Estimates, from a fitted model

Columns: ML-estimated fundamental gap [electronvolts]; ML-estimated highest zone-centre phonon frequency [cm⁻¹]; ML-estimated melting point [K]; ML-estimated atomic volume [Å³]; ML-estimated bulk modulus [gigapascals]
SnTiBa2O6 [#225] is 3.3 750 2203 13.36 157
SnCdSeS4 is 2.0 390 855 24.3 28.6
PIO is 2.9 920 509 26.5 13.5
Sb1.9Bi0.1Se3 is 1.1 220 871 27.1 31.9
Na6BeS4 is 3.7 530 1238 20.5 34.4
Al0.25Ge0.75B12 is 2.0 1100 1833 8.05 179
C6H4O6ICl is 3.3 3500 409 13.26 11.3
FeSmS3 is 0.74 360 1478 19.40 81
ErNi0.9312Mn0.0288Sb is 0.16 190 1742 20.7 98
ZnSe0.96O0.04 is 2.5 280 1673 22.3 66
MoRbNaO4 [#216] is 4.5 910 1071 17.64 31.9
ZrCu3LiS4 is 2.5 440 1348 18.89 56
Ag2ZnGeTe4 is 0.80 220 940 29.6 42.5
CsPbBr0.49Cl2.51 is 2.8 160 812 35.3 18.9
CsPb2Cl0.25Br4.75 is 3.6 170 731 33.9 13.3
H2Y2B2TeO10 is 4.3 2100 1456 10.72 114
Li3Cd3SbS7 is 2.7 420 1102 22.5 41.1
CuZnSF is 2.7 390 1219 14.41 81
CoVDy2O6 is 1.1 680 1885 11.36 174
Li0.98K0.02F is 12.6 340 1071 8.48 66
Ba0.99Zn0.01F2 is 10.4 270 1582 19.63 57
FeCl2.97H0.03 is 2.3 510 555 23.2 16.9
ZnAl3LuO7 is 6.1 860 2065 10.78 179
CsYbP2S6 is 2.1 610 1106 25.8 22.7